Surrogate-model predictions

When diffusing Se interstitials [+2] in Al2O3 (corundum) is calculated with ML-predicted r2SCAN, the rate-limiting migration barrier is 2.37 eV.

We ran ML-r2SCAN on interstitial Pd diffusion in SnO (space group P4/nmm) (tetragonal, charge +1) and found that its energy barrier for diffusion (excluding formation) is 0.55 eV.

When Pt_i in the +4 charge state in TiO2 (anatase) is calculated with estimated HSE06, the kinetic barrier to long-range diffusion is 1.87 eV.

We ran ML-estimated r2SCAN on vacancy-assisted Co on Si sites (with V_Si) in the 0 charge state in 4H-SiC and found that its diffusion barrier is 4.09 eV.